Values estimated by a neural network for real and hypothetical materials (not first-principles results):

ML-r²SCAN with HSE06 band edges run on FrPt(SO4)2 [P-1], F replacing S, growth conditions giving the lowest defect formation energy (remark: further charges may be stable) finished: E_form (E_F at midgap) = 3.89 eV
ML-r²SCAN+rVV10 with HSE06 band edges run on MgCuHgO3 (magnesium copper mercury oxide) [Cmc21], vacancy on the Hg sublattice, growth conditions giving the lowest defect formation energy (remark: further charges may be stable) finished: E_form (E_F at midgap) = 2.64 eV
ML-r²SCAN with HSE06 band edges run on MgCdIn4S8 (magnesium cadmium indium sulfide) [R3m], Ho replacing Cd, growth conditions giving the lowest defect formation energy (remark: further charges may be stable) finished: E_form (E_F at midgap) = -0.21 eV
ML-r²SCAN with HSE06 band edges run on Tl6PoO6 [R-3], vacancy on the Po sublattice, growth conditions giving the lowest defect formation energy (remark: further charges may be stable) finished: E_form (E_F at midgap) = 2.70 eV
an ML model of the study of a defect (r²SCAN+rVV10, against HSE06's band edges) run on CuAu2TaTe4 (copper gold tantalum telluride) [P-42m], Li at an interstitial site (remark: further charges may be stable) finished: defect formation energy at mid-gap under the most favorable growth conditions = 1.07 eV
an ML model of the study of a defect (r²SCAN, against HSE06's band edges, with one trapped carrier's self-interaction removed) run on ZnAlPS [R3m], Cl replacing S (remark: further charges may be stable) finished: defect formation energy at mid-gap under the most favorable growth conditions = 0.40 eV
ML-r²SCAN+rVV10 with HSE06 band edges run on GeSi2Te4S2 [I-42d], Tm on Ge's site, in the growth that favours it most (remark: further charges may be stable) finished: E_form (E_F at midgap) = 1.95 eV
ML-r²SCAN with HSE06 band edges run on Ca2SiO4 [P21/c], P replacing Si, growth conditions giving the lowest defect formation energy (remark: further charges may be stable) finished: E_form (E_F at midgap) = -0.28 eV
ML-r²SCAN+rVV10 with HSE06 band edges run on ZrGe7S16 [P-1], antisite S on the Ge sublattice, growth conditions giving the lowest defect formation energy (remark: further charges may be stable) finished: E_form (E_F at midgap) = 2.02 eV
ML-r²SCAN with HSE06 band edges run on Ba2BiTaO6 (barium bismuth tantalum oxide) [C2/m], vacancy on the Ba sublattice, growth conditions giving the lowest defect formation energy (remark: further charges may be stable) finished: E_form (E_F at midgap) = -0.73 eV
ML-r²SCAN with HSE06 band edges run on La2(SeO3)3 [Pnma], Tb replacing La, growth conditions giving the lowest defect formation energy (remark: further charges may be stable) finished: E_form (E_F at midgap) = 0.39 eV
ML-r²SCAN with HSE06 band edges run on Cd3(AsO4)2 [P21/c], C on As's site, in the growth that favours it most (remark: further charges may be stable) finished: E_form (E_F at midgap) = 2.25 eV
an ML model of the study of a defect (r²SCAN, against HSE06's band edges) run on ScVO4 (scandium vanadium oxide) [I41/a], Mg replacing vanadium (remark: further charges may be stable) finished: defect formation energy at mid-gap under the most favorable growth conditions = 4.00 eV
an ML model of the study of a defect (r²SCAN, against HSE06's band edges) run on Cu3PSe2S2 [C2], interstitial H (remark: further charges may be stable) finished: defect formation energy at mid-gap under the most favorable growth conditions = 1.74 eV
an ML model of the study of a defect (r²SCAN, against HSE06's band edges) run on Sc2Se3 (scandium selenide) [Fddd], Be at an interstitial site (remark: further charges may be stable) finished: defect formation energy at mid-gap under the most favorable growth conditions = -0.35 eV
ML-r²SCAN with HSE06 band edges run on Be2SnGeAs4 [I-4], Al replacing Ge, growth conditions giving the lowest defect formation energy (remark: further charges may be stable) finished: E_form (E_F at midgap) = -0.18 eV
ML-r²SCAN with HSE06 band edges run on Cu3In2GaSe6 (copper indium gallium selenide) [C2], Sn replacing In, growth conditions giving the lowest defect formation energy (remark: further charges may be stable) finished: E_form (E_F at midgap) = 0.26 eV
ML-r²SCAN with HSE06 band edges run on Tb3ONSe2 [C2/m], Ca replacing Tb, growth conditions giving the lowest defect formation energy (remark: further charges may be stable) finished: E_form (E_F at midgap) = 0.80 eV
an ML model of the study of a defect (r²SCAN, against HSE06's band edges, with one trapped carrier's self-interaction removed) run on Zn2TiO4 (zinc titanium oxide) [Imma], H at an interstitial site (remark: further charges may be stable) finished: defect formation energy at mid-gap under the most favorable growth conditions = 0.18 eV
ML-r²SCAN with HSE06 band edges run on In6Ge4PtSe4 [I-42d], antisite Ge on the Se sublattice, growth conditions giving the lowest defect formation energy (remark: further charges may be stable) finished: E_form (E_F at midgap) = 1.15 eV
ML-r²SCAN with HSE06 band edges run on ZrRhSb [F-43m], Er on Sb's site, in the growth that favours it most (remark: further charges may be stable) finished: E_form (E_F at midgap) = 2.41 eV
ML-r²SCAN with HSE06 band edges run on Sr3Ni9Sn2O16 (strontium nickel tin oxide) [Imm2], H at an interstitial site, growth conditions giving the lowest defect formation energy (remark: further charges may be stable) finished: E_form (E_F at midgap) = 0.69 eV
ML-r²SCAN with HSE06 band edges run on Ca2Hf7O16 [R-3], N on O's site, in the growth that favours it most (remark: further charges may be stable) finished: E_form (E_F at midgap) = 0.87 eV
ML-r²SCAN with HSE06 band edges run on BaSnGe3O9 [P-6c2], Er replacing Sn, growth conditions giving the lowest defect formation energy (remark: further charges may be stable) finished: E_form (E_F at midgap) = 1.43 eV
an ML model of the study of a defect (r²SCAN, against HSE06's band edges) run on Zn2Si2SbAs3 [C2], Cr replacing Si (remark: further charges may be stable) finished: defect formation energy at mid-gap under the most favorable growth conditions = 1.29 eV
an ML model of the study of a defect (r²SCAN+rVV10, against HSE06's band edges) run on MgZnSn2As4 [I-4], Ag on As's site (remark: further charges may be stable) finished: defect formation energy at mid-gap under the most favorable growth conditions = 1.77 eV
ML-r²SCAN+rVV10 with HSE06 band edges run on LiIn4Ag3Te4S4 [P-1], antisite Te on the S sublattice, growth conditions giving the lowest defect formation energy (remark: further charges may be stable) finished: E_form (E_F at midgap) = -0.07 eV
an ML model of the study of a defect (r²SCAN+rVV10, against HSE06's band edges) run on Cd2Be8PoS9 [Pm], H at an interstitial site (remark: further charges may be stable) finished: defect formation energy at mid-gap under the most favorable growth conditions = 1.58 eV
ML-r²SCAN with HSE06 band edges run on Mg2CdZnS4 (magnesium cadmium zinc sulfide) [I-42m], In replacing Cd, growth conditions giving the lowest defect formation energy (remark: further charges may be stable) finished: E_form (E_F at midgap) = -0.27 eV
an ML model of the study of a defect (r²SCAN, against HSE06's band edges, with one trapped carrier's self-interaction removed) run on ordered Si0.25Sn0.75O2 [P63/mmc], H at an interstitial site (remark: further charges may be stable) finished: defect formation energy at mid-gap under the most favorable growth conditions = -0.45 eV
ML-r²SCAN+rVV10 with HSE06 band edges run on InSiTe3 [C2/m], Sb replacing Te, growth conditions giving the lowest defect formation energy (remark: further charges may be stable) finished: E_form (E_F at midgap) = 0.95 eV
ML-r²SCAN+rVV10 with HSE06 band edges run on IrSbAs [P21/c], Te replacing Sb, growth conditions giving the lowest defect formation energy (remark: further charges may be stable) finished: E_form (E_F at midgap) = 0.40 eV